Output of a DFT surrogate (not first-principles results).

We ran ML-HSE06 + SOC on the interface of GaAs₁₋ₓPₓ (x = 0.125) with HgₓMg₁₋ₓS (x = 0.0625), (001) orientation, at the in-plane lattice constant of ZnSe (remark: this method failed a lab check) and found that its valence band step from Hg₀.₀₆₂₅Mg₀.₉₃₇₅S to GaAs₀.₈₇₅P₀.₁₂₅ is 2.22 eV.
When Sc₄Zr₂C₅ (space group C2/m) is calculated with ML-r2SCAN, the shear modulus μ is 103 GPa.
We ran ML-HSE06 on the Cu₂FeSiTe₄ (110) surface (space group Pmn2₁) (from the bulk band edges) and found that its ionisation energy is 5.22 eV.
We ran ML-r2SCAN+rVV10 on amorphous Ag23As7Se70 (remark: a learned potential made the glass) and found that its mass density (ρ) is 5.61 g/cm3.
When Cs₂AgCuF₆ (space group I4/mmm) is calculated with ML-r2SCAN, the hole eff. mass is 1.10 m_0.
We ran ML-HSE06 with spin-orbit coupling where it matters, averaged at 300 K, over all directions on K₂Na₃Li₂₅Zn₁₅S₃₀ (space group P2₁) and found that its average effective mass of holes with the HSE06 hybrid functional is 1.42 m_0.
We ran ML-r2SCAN+rVV10 on bilayer Sb2Se3 (remark: this method failed a lab check) and found that its work of separation is 0.302 J/m^2.
When V₃GeSb₂ (space group P6/mmm) is calculated with ML-r2SCAN, the incompressibility is 96 GPa.
We ran ML-r2SCAN on Ba₄Pd₃Ru (space group Pmm2) and found that its plasma energy ħω_p is 1.78 eV.
We ran ML-r2SCAN with HSE06's shift on amorphous boron aluminum phosphorus silicon oxide (B₀.₄₉Al₀.₂₃P₀.₁₉Si₀.₀₉O₁.₇₃₅) (remark: a learned potential made the glass; this method failed a lab check) and found that its predicted Tauc band gap is 7.54 eV.
When C8H6CuN3 (space group P21/c) is calculated with ML-r2SCAN+rVV10, the hole eff. mass is 5.6 m_0.
We ran ML-PBEsol+U on LaSiAsO₆ (space group P6̄c2) (remark: without LO-TO splitting) and found that its highest optical phonon frequency at Γ is 816 cm⁻¹.